Predictions of a model fitted to DFT for materials that may not exist (not simulated directly):

ScIn3 on ZnS(001) by ML-r²SCAN with HSE06 band edges (remark: this method failed a lab check) → hole barrier 2.5 eV
film of TiCu on Si(110) by ML-r²SCAN with HSE06 band edges (remark: this method failed a lab check) → hole barrier 0.8 eV
Nb3Sn on InP(001) by ML-r²SCAN with HSE06 band edges (remark: this method failed a lab check) → hole barrier 1.0 eV
film of YCu5 on GaN(000-1) by ML-r²SCAN with HSE06 band edges (remark: this method failed a lab check) → hole barrier 2.4 eV
film of SrSi on InGaAs2(110) by ML-r²SCAN with HSE06 band edges (remark: this method failed a lab check) → hole barrier 0.7 eV
film of TaSn2 on c-BN(001) by ML-r²SCAN with HSE06 band edges (remark: this method failed a lab check) → hole barrier 2.8 eV
film of TiP on SiGe(110) by ML-r²SCAN with HSE06 band edges (remark: this method failed a lab check) → hole barrier 0.4 eV
RhSi on 6H-SiC(0001) by ML-r²SCAN with HSE06 band edges (remark: this method failed a lab check) → hole barrier 1.6 eV
film of TiC on O-terminated diamond(111) by ML-r²SCAN with HSE06 band edges (remark: this method failed a lab check) → hole barrier 1.9 eV
film of PtPb4 on AlGaN2(0001) by ML-r²SCAN with HSE06 band edges (remark: this method failed a lab check) → hole barrier 2.7 eV
film of NbPt2 on O-terminated diamond(110) by ML-r²SCAN with HSE06 band edges (remark: this method failed a lab check) → hole barrier 2.0 eV
film of Ti2AlN on Ga2AsSb(001) by ML-r²SCAN with HSE06 band edges (remark: this method failed a lab check) → hole barrier 0.4 eV
TaPt2 on Si(001) by ML-r²SCAN with HSE06 band edges (remark: this method failed a lab check) → hole barrier 0.5 eV
film of VB2 on AlGaN2(000-1) by ML-r²SCAN with HSE06 band edges (remark: this method failed a lab check) → hole barrier 2.8 eV
Lu5Si3 on Si(110) by ML-r²SCAN with HSE06 band edges (remark: this method failed a lab check) → hole barrier 0.8 eV
film of La2Ni3 on Si(111) by ML-r²SCAN with HSE06 band edges (remark: this method failed a lab check) → hole barrier 0.7 eV
film of YGa6 on Si(110) by ML-r²SCAN with HSE06 band edges (remark: this method failed a lab check) → hole barrier 0.6 eV
film of GdSi2 on GaN(10-10) by ML-r²SCAN with HSE06 band edges (remark: this method failed a lab check; 4f levels left out) → hole barrier 2.4 eV
film of VRh on Si(100), with interfacial In by ML-r²SCAN with HSE06 band edges (remark: this method failed a lab check) → hole barrier 0.5 eV
film of Cu2Sb on N-terminated diamond(110) by ML-r²SCAN with HSE06 band edges (remark: this method failed a lab check) → hole barrier 3.1 eV
film of Ho on β-Ga2O3(001) by ML-r²SCAN with HSE06 band edges (remark: this method failed a lab check; 4f levels left out) → hole barrier 4.3 eV
film of Nb3Pt on GaN(0001) by ML-r²SCAN with HSE06 band edges (remark: this method failed a lab check) → hole barrier 2.5 eV
film of TaNi2Ga on AlGaN2(000-1) by ML-r²SCAN with HSE06 band edges (remark: this method failed a lab check) → hole barrier 2.3 eV
NiB on ZnSe(110) by ML-r²SCAN with HSE06 band edges (remark: this method failed a lab check) → hole barrier 1.4 eV
Pd2As on Ge(001) by ML-r²SCAN with HSE06 band edges (remark: this method failed a lab check) → hole barrier 0.0 eV
Hf5Sn3 on O-terminated diamond(111) by ML-r²SCAN with HSE06 band edges (remark: this method failed a lab check) → hole barrier 2.0 eV
film of LaH2 on Si(100) by ML-r²SCAN with HSE06 band edges (remark: this method failed a lab check) → hole barrier 1.0 eV
film of Sc5Sn3 on 6H-SiC(0001) by ML-r²SCAN with HSE06 band edges (remark: this method failed a lab check) → hole barrier 2.0 eV
YAu on diamond(001) by ML-r²SCAN with HSE06 band edges (remark: this method failed a lab check) → hole barrier 1.0 eV
film of CuGa2 on BP(001) by ML-r²SCAN with HSE06 band edges (remark: this method failed a lab check) → hole barrier 0.8 eV
film of Gd3Si5 on c-BN(001) by ML-r²SCAN with HSE06 band edges (remark: this method failed a lab check; 4f levels left out) → hole barrier 2.6 eV
V3Rh on AlGaN2(000-1) by ML-r²SCAN with HSE06 band edges (remark: this method failed a lab check) → hole barrier 2.5 eV